Estimated by a model fitted to DFT

- LiYF<sub>4</sub>(101) with a Cu(111) overlayer: ML-predicted r2SCAN+rVV10 (remark: this method failed a lab check: a work of adhesion's change between two substrates) separation work 0.4 J/m²
- CaZrO<sub>3</sub>(010) (Pnma)/VFeSb(100) (F-43m): ML-predicted r2SCAN+rVV10 ideal work of separation (W<sub>sep</sub>) 1.7 J/m²
- LiZn(111) (Fd-3m)/TaIr<sub>3</sub>(100) (Pm-3m): ML-predicted r2SCAN+rVV10 ideal work of separation (W<sub>sep</sub>) 3.8 J/m²
- AlF<sub>3</sub>(11-20) (R-3c)/Sr<sub>3</sub>SiO(100) (Pnma): ML-predicted r2SCAN+rVV10 ideal work of separation (W<sub>sep</sub>) 0.8 J/m²
- Fm-3m YH2(111) on Pnma Pd3B(001): ML-predicted r2SCAN+rVV10 ideal work of separation (W<sub>sep</sub>) 2.3 J/m²
- Nb<sub>2</sub>AlC(0001) (P6<sub>3</sub>/mmc)/PtO<sub>2</sub>(100) (Pnnm): ML-predicted r2SCAN+rVV10 (remark: this method failed a lab check: work of separation) ideal work of separation (W<sub>sep</sub>) 5.7 J/m²
- SrMg<sub>2</sub>As<sub>2</sub>(0001) (P-3m1)/MgH<sub>2</sub>(100) (P4<sub>2</sub>/mnm): ML-predicted r2SCAN+rVV10 ideal work of separation (W<sub>sep</sub>) 0.5 J/m²
- Pm-3m MgPd(100) on R-3m MoB2(10-14): ML-predicted r2SCAN+rVV10 ideal work of separation (W<sub>sep</sub>) 3.1 J/m²
- HfIr<sub>3</sub>(111) (Pm-3m)/Cu(111) (Fm-3m): ML-predicted r2SCAN+rVV10 ideal work of separation (W<sub>sep</sub>) 3.9 J/m²
- TaB<sub>2</sub>(0001) (P6/mmm)/HfMo<sub>2</sub>(100) (Fd-3m): ML-predicted r2SCAN+rVV10 ideal work of separation (W<sub>sep</sub>) 5.4 J/m²
- NiSb(10-11) (P6<sub>3</sub>/mmc)/Bi<sub>2</sub>Se<sub>3</sub>(0001) (R-3m): ML-predicted r2SCAN+rVV10 (remark: this method failed a lab check: work of separation) ideal work of separation (W<sub>sep</sub>) 0.9 J/m²
- LaS(100) (Fm-3m)/AgCl(110) (Fm-3m): ML-predicted r2SCAN+rVV10 (remark: this method failed a lab check: work of separation) ideal work of separation (W<sub>sep</sub>) 1.3 J/m²